Neural-network predictions for possibly hypothetical materials (not first-principles results):

When MgZnCdAsO₄F₃ in P2₁/c is calculated with ML-DFT (r2SCAN), the vibrational contribution to the free energy at 1000 K is -235 meV/atom.
When Mg₄Te₃P₄Se₉ in P1̄ is calculated with ML-r2SCAN+rVV10, the vibrational contribution to the free energy at 1000 K is -397 meV/atom.
We ran ML-DFT (r2SCAN) on Sr₂AlTcSn₂O₄F₇ in P1̄ and found that its vibrational contribution to the free energy at 1000 K is -279 meV/atom.
We ran ML-r2SCAN+rVV10 on Fr₂NaGdCl₆ in Pna2₁ and found that its vibrational contribution to the free energy at 1000 K is -519 meV/atom.
When SrBi3SbO8 in P4/nmm is calculated with ML-DFT (r2SCAN), the vibrational contribution to the free energy at 1000 K is -296 meV/atom.
When LiYSiO₄ in Pnma is calculated with ML-DFT (r2SCAN), the vibrational contribution to the free energy at 1000 K is -178 meV/atom.
When Cs2LiAlF6 in Fm-3m is calculated with ML-DFT (r2SCAN), the vibrational contribution to the free energy at 1000 K is -315 meV/atom.
We ran ML-DFT (r2SCAN) on SrCoOS in P4/nmm and found that its vibrational contribution to the free energy at 1000 K is -329 meV/atom.
We ran ML-DFT (r2SCAN) on Na₂Hf₃O₇ in P2₁/m and found that its vibrational contribution to the free energy at 1000 K is -251 meV/atom.
We ran ML-DFT (r2SCAN) on YPd in Cmcm and found that its vibrational contribution to the free energy at 1000 K is -486 meV/atom.
When RbNaTe in Pnma is calculated with ML-r2SCAN+rVV10, the vibrational contribution to the free energy at 1000 K is -540 meV/atom.
When SrNi(GeO₃)₂ in R3̄ is calculated with ML-r2SCAN+U, the vibrational contribution to the free energy at 1000 K is -197 meV/atom.
When Ni3CuGa in Pnma is calculated with ML-DFT (r2SCAN), the vibrational contribution to the free energy at 1000 K is -348 meV/atom.
When PbCr(PO₄)₂ in C2/m is calculated with ML-r2SCAN+U, the vibrational contribution to the free energy at 1000 K is -176 meV/atom.
We ran ML-DFT (r2SCAN) on BaZn₄Sn₄As₆P₄ in P1 and found that its vibrational contribution to the free energy at 1000 K is -414 meV/atom.
When Ga2FeMoO6 in C2/c is calculated with ML-r2SCAN+U, the vibrational contribution to the free energy at 1000 K is -199 meV/atom.